Machine-learning estimates for real and hypothetical materials.

crystal; symmetry; case; functional; remark; result
orthorhombic LiSb3O4Br2; Amm2, #38; -; ML-DFT (r2SCAN); -; hole eff. mass 1.19 m_e
monoclinic MgSnN2; C2, #5; -; ML-DFT (r2SCAN); -; ΔE_f -0.46 eV atom⁻¹
orthorhombic LaNdMnNiO6; Pmma, #51; -; ML-r2SCAN+U+rVV10 and HSE06; -; high-frequency dielectric constant 5.67
orthorhombic TaTiB; Cmcm, #63; (001) surface; ML-DFT (r2SCAN); -; surface energy γ 2.99 J/m^2
CuPd(110) on Li3PO4(110) (lithiophosphate structure); -; -; ML-r2SCAN+rVV10; this method failed a lab check; work of separation 0.62 J/m^2
monoclinic Rh2Ga5; C2/c, #15; -; ML-DFT (r2SCAN); -; intraband plasma frequency 3.15 eV
tetragonal NbP(001) contact on cubic SiGe(110); -; -; ML-r2SCAN+rVV10 with HSE06 band edges; this method failed a lab check; Schottky barrier height for electrons 0.88 eV
rhombohedral CaY2Ir9; R-3m, #166; -; ML-DFT (r2SCAN); -; intraband plasma frequency 3.07 eV